A fitted model's guesses for materials that may not exist (not simulated directly)

When Ba2Bi2S5 in P21/c is calculated with ML-DFT (r2SCAN) (remark: without LO-TO splitting), the highest Γ-point phonon frequency is 307 cm^-1. We ran ML-r²SCAN+U on Sr4CoTiO8 in Cmmm (remark: without LO-TO splitting) and found that its highest Γ-point phonon frequency is 748 cm^-1.